Surrogate-model predictions

C in Fd-3m, #227, migration of the vanadium interstitial, diamond-cubic, charge state +2 by surrogate DFT (r2SCAN) -> migration barrier 2.4 eV
ZrO2 in P21/c, Sb migration by the interstitial mechanism, monoclinic, charge +3 by estimated hybrid DFT (HSE06) -> migration barrier 2.38 eV
CaF2 in Fm-3m, #225, migration of the vanadium interstitial, fluorite-type, charge state +2 by ML-estimated hybrid DFT (HSE06) -> migration barrier 2.37 eV
GeO2 in P42/mnm, Fe migration by the interstitial mechanism, rutile, charge +2 by surrogate DFT (r2SCAN) -> migration barrier 0.78 eV
TiO2 in P4_2/mnm, #136, migration of the Ag interstitial, rutile, charge state +3 by ML-predicted hybrid DFT (HSE06) -> migration barrier 0.78 eV
HfSiO4 in I4_1/amd, #141, migration of the Al interstitial, zircon-type, charge state -1 by ML-estimated DFT (r2SCAN) -> migration barrier 1.01 eV
HfO2 in P2_1/c, #14, migration of the W interstitial, monoclinic, charge state +6 by surrogate DFT (r2SCAN) -> migration barrier 2.37 eV
Al2O3 in R-3c, #167, migration of the Mn interstitial, corundum, charge state +2 by ML-DFT (r2SCAN) -> migration barrier 3.51 eV
TiN in Fm-3m, #225, V_N-mediated Bi_N diffusion, rock-salt by ML-predicted DFT (r2SCAN) -> migration barrier 3.88 eV
SnO in P4/nmm, Co migration by the interstitial mechanism, tetragonal, charge 0 by ML-estimated DFT (r2SCAN) -> migration barrier 0.5 eV
BN in F-43m, Co migration by the interstitial mechanism, zinc-blende, charge +2 by ML-estimated hybrid DFT (HSE06) -> migration barrier 1.19 eV
InP in F-43m, #216, migration of the Ti interstitial, zinc-blende, charge state 0 by ML-predicted hybrid DFT (HSE06) -> migration barrier 1.15 eV
AlAs in F-43m, La migration by the vacancy mechanism, zinc-blende, on Al's site, paired with a vacancy of Al, charge -3 by estimated DFT (r2SCAN) -> migration barrier 2.32 eV
CdTe in F-43m, #216, migration of the Co interstitial, zinc-blende, charge state +2 by ML-estimated DFT (r2SCAN) -> migration barrier 0.48 eV
CoSi2 in Fm-3m, #225, V_Si-mediated Ta_Si diffusion, fluorite-type by estimated DFT (r2SCAN) -> migration barrier 2.26 eV
ZnO in P6_3mc, #186, migration of the P interstitial, wurtzite, charge state -1 by ML-estimated DFT (r2SCAN) -> migration barrier 1.08 eV